Approximate values from a learned model for real and hypothetical materials (not first-principles results)

Within ML-HSE, Rb₂K₃CuAs₂ (P6₃/mmc) is found to have a predicted electronic band gap of 1.0 eV.

Within ML-r2SCAN+rVV10 with HSE06 band edges, cubic GaP(111)B covered by hexagonal Ti(0001) (remark: this method failed a lab check) is found to have an Ec − EF at the interface of 1.4 eV.

the KNbO₃/BaSnO₃ interface on SrZrO₃(001) was studied in an ML model of a dielectric-dependent hybrid+SOC (remark: this method failed a lab check), where its conduction band offset (BaSnO₃ relative to KNbO₃) equals -0.2 eV.

non-crystalline B₀.₅₈Zn₀.₂₅Ti₀.₁₇O₁.₄₆ was studied in ML-r2SCAN+rVV10 (remark: a learned potential made the glass), where its density equals 3.2 g/cm^3.